Surrogate-model predictions

surrogate r2SCAN+rVV10 run on tetragonal NbPd₃(112) on cubic K₂Te(111) (remark: this method failed a lab check: work of separation) finished: ideal work of separation (W_sep) = 0.98 J m⁻²
surrogate r2SCAN+rVV10 run on cubic LaZn(110) on orthorhombic Y₃Ge₅(001) finished: ideal work of separation (W_sep) = 2 J m⁻²